Approximate values from a learned model for real and hypothetical materials (not simulated directly):

tetragonal Mn2Ni9Al(100) surface in P4/mmm by ML-r2SCAN+rVV10 → work function 4.55 eV
rhombohedral MgSnAs2 in R3m by ML-r2SCAN+rVV10 (remark: without LO-TO splitting) → highest zone-center phonon frequency 301 cm⁻¹
ZrAl2Si15Ge8S51 in Imm2, As on Ge's site, in the growth that favours it most by ML-r2SCAN+rVV10 with HSE06 band edges (remark: further charges may be stable) → formation energy with Fermi level in mid gap 1.00 eV
non-crystalline Ge22S54Sb24 by an ML model of a learned potential → density 3.75 g/cm³
cubic Mg5CrSn5 in Fd-3m by ML-r2SCAN meta-GGA → bulk modulus 49.1 GPa
tetragonal Sc4SbIn in P4/mmm by ML-r2SCAN meta-GGA → shear modulus 40.3 GPa
RhIn deposited on BP (001) by ML-r2SCAN with HSE06 band edges (remark: this method failed a lab check) → electron barrier 1.39 eV
orthorhombic SrLaInS4 in Pnma by ML-HSE06 with spin-orbit coupling where it matters, averaged at 300 K, over all directions → mean hole mass in HSE06 1.09 mₑ
triclinic Er4Zr3O12 in P-1 by ML-r2SCAN meta-GGA → mean electron effective mass 2.74 electron masses
MgPd in P-6m2, (10-10) surface by ML-BEEF-vdW, on RPBE's structures → adsorption energy of H by BEEF-vdW -0.31 eV
Be3Sb/amorphous SiO2 by ML-r2SCAN meta-GGA (remark: a learned potential made the glass; this method failed a lab check) → effective work function 3.89 eV
non-crystalline Ge25S16Sb15Se44 by ML-r2SCAN+rVV10 (remark: a learned potential made the glass) → density 4.37 g/cm³
Pd(001) on ZnTiO3(0001) (ilmenite structure) by ML-r2SCAN+rVV10 with HSE06 band edges → electron barrier 2.43 eV
LaAl0.25Ga0.75O3/PbHfO3 on AgNbO3(001) by an ML model of a dielectric-dependent hybrid + spin-orbit coupling (remark: this method failed a lab check) → hole barrier from the first layer into the second -0.81 eV
triclinic Mg8Al3 in P-1 by ML-r2SCAN meta-GGA → plasma frequency 5.71 eV
tetragonal BaLa2CuO5(100) surface in I4/mcm, from the bulk band edges by ML-HSE06 hybrid DFT → ionization potential 4.41 eV
tetragonal Li2MgZnAs2 in P-4m2, Li antisite on the Zn site (Li_Zn), at the defect's most favorable μ limit by ML-r2SCAN+rVV10 with HSE06 band edges (remark: further charges may be stable) → formation energy with Fermi level in mid gap -0.21 eV
monoclinic SrSc4Nb3O8 in P2/m by ML-r2SCAN, from the Fermi surface → mean plasma frequency 2.84 eV
Ir (111) on top of In2O3 (01−12) (corundum type) by ML-r2SCAN+rVV10 with HSE06 band edges → electron barrier 0.17 eV
Sr0.5Ba0.5TiO3/SrHfO3 heterojunction, coherently strained to (001)-oriented CaTiO3 by an ML model of a dielectric-dependent hybrid + spin-orbit coupling (remark: this method failed a lab check) → electron barrier from the first layer into the second 2.23 eV
monoclinic Ga2Se3 in Cc, In replacing Ga (In_Ga) by ML-HSE06 hybrid DFT (remark: further charges may be stable) → transition level above valence band (0/-1) 2.08 eV
triclinic Y9HfSi2Sb3O24 in P-1 by ML-r2SCAN meta-GGA → mean electron effective mass 1.79 electron masses
trigonal CaHfV2O8(0001) surface in P-3m1, from the bulk band edges by ML-r2SCAN meta-GGA → ionization potential 6.48 eV
monoclinic BiGa23TiSi5O48(20-1) surface in Pm by ML-r2SCAN meta-GGA → surface energy 0.90 J/m²